- CsI6W in #8: ML-DFT-r2SCAN estimated energy gap 0.2 eV
- cubic Laves phase MgCu2(111) on cubic SrTiO3(110): ML-r2SCAN+rVV10 (remark: this method failed a lab check) work per unit area to separate the interface into two free surfaces 1.6 J/m²
- a-Sc0.8Zn0.2O1.4 on top of GaN: ML-r2SCAN with hybrid band edges (remark: a learned potential made the glass; this method failed a lab check) ΔEc (Sc0.8Zn0.2O1.4 minus GaN) 1.5 eV
- rhombohedral CaCN2(01-12)/cubic MgS(100): ML-r2SCAN+rVV10 with HSE06 band edges valence band offset (CaCN2 relative to MgS) -0.7 eV
- 1L-GaTe/CoSi2(110) interface: ML-r2SCAN+rVV10 rigid work of separation 0.6 J/m²
- Al6Co4Rh8Zn3 in #12, interchange of one Rh atom and one Al atom, charge: 0: ML-DFT-r2SCAN formation energy of a close antisite pair 1.7 eV
- Sb2Te3 (antimony(III) telluride) in #166, interchange of one Sb atom and one Te atom, charge: 0: ML-r2SCAN+rVV10 formation energy of a close antisite pair 0.9 eV
- Al3Sc(111)/V-terminated SrVO3(001): ML-r2SCAN+rVV10 (remark: this method failed a lab check) reversible work per unit area to separate the interface into two free surfaces 2.1 J/m²